# Estimates from a network trained on simulations for real and hypothetical materials

We ran ML-RPBE on the (130) surface of SrLa2O4 (Cmcm) and found that its RPBE-calculated oxygen adsorption energy ΔE_O* is 1.73 eV.
When the (01-12) surface plane of Ti5Mn2C2N (R-3m) is calculated with ML-DFT-r2SCAN, the work function is 3.71 eV.
When the (111) surface plane of Cs2P3 (Fmmm) is calculated with ML-DFT-r2SCAN, the ionization energy is 2.52 eV.
When the Ni(111)/BaF2(110) interface is calculated with ML-r2SCAN+rVV10 with HSE06 band edges, the electron Schottky barrier is 3.72 eV.
When MgTiWO6 (P3) is calculated with ML-DFT-r2SCAN, the average LTC at 300 K excluding isotope scattering, from r2SCAN Boltzmann transport calculations is 5.6 W/m-K.
We ran ML-r2SCAN+rVV10 with HSE06 band edges on triclinic HfZrO4(110) [baddeleyite (110)] contacted by Ti5Si4(100) (remark: this method failed a lab check) and found that its electron Schottky barrier is 1.13 eV.
When a LaNi5/H-terminated diamond(100) Schottky contact is calculated with ML-r2SCAN with HSE06 band edges (remark: this method failed a lab check), the electron Schottky barrier is 3.61 eV.
We ran ML-DFT-r2SCAN on the (301) surface plane of Rh2AsO6 (P42/mnm) and found that its work function is 6.39 eV.
We ran ML-DFT-r2SCAN on a neutral vacant nitrogen site (Va(N)) in Sn3Ge3N8 (R-3m) (N-rich chemical potentials) and found that its formation energy E_f is 1.44 eV.
When Bi14FeO24 (I4/m) is calculated with ML-DFT-r2SCAN, the effective hole mass is 5.7 m_0.
When Ni5InBi (P4/mmm) is calculated with ML-PBEsol + SOC, the resistivity ρ at 300 K is 20.3 μΩ·cm.
We ran ML-DFT-r2SCAN on Fe4Cu5O10 (C2/m) and found that its bulk modulus K is 156 GPa.